Properties predicted by machine learning for real and hypothetical materials.

a P4/nmm PbClF(001)/Cmc2₁ SrBi₂Ta₂O₉(100) stack was studied in ML-r2SCAN+rVV10 with HSE06 band edges, where its valence offset (film less substrate) equals 0.34 eV.
non-crystalline Ti₂₅.₄Si₅.₄Lu₃O₆₆.₂ was studied in ML-r2SCAN with HSE06's shift (remark: a learned potential made the glass; this method failed a lab check), where its estimated Tauc gap equals 4.16 eV.
Within ML-r2SCAN meta-GGA, C₂Ta₃ (R3m) is found to have a formation energy of -0.64 eV per atom.
the ZnSe(001)–PtSn₂ interface was studied in ML-r2SCAN with HSE06 band edges (remark: this method failed a lab check), where its electron barrier equals 1.15 eV.
Au₂Na₆Se (112) (Immm) was studied in ML-r2SCAN+rVV10, where its surface energy equals 0.37 J/m².
the Fd3̄m LaNi₂(111)/P3̄m1 La₂O₂Se(0001) interface was studied in ML-r2SCAN+rVV10 with HSE06 band edges (remark: this method failed a lab check), where its electron barrier equals 0.78 eV.
Within ML-r2SCAN+rVV10, BiPdSb (001) (P4/nmm) is found to have a work function of 4.28 eV.
non-crystalline antimony-sulfur (26 at.% Sb and 74 at.% S) was studied in an ML model of a learned potential, where its density equals 3.44 g/cm³.